The ML-estimated low-frequency dielectric constant of K<sub>0.2</sub>Cs<sub>0.8</sub>TcO<sub>4</sub> is roughly 5.6.
The room-temperature ML-estimated band gap of C4H19Cs9.69Na9.31Hg7N4Se19 is 2.2 eV.
Figure 3. Structure of CaW<sub>0.41</sub>Mo<sub>0.59</sub>O<sub>4</sub>, whose ML-estimated formation enthalpy is -2.7 eV atom⁻¹.
Per our discussion, SiCa<sub>2</sub>Se<sub>4</sub> has an ML-estimated formation enthalpy of -1.57 eV/at..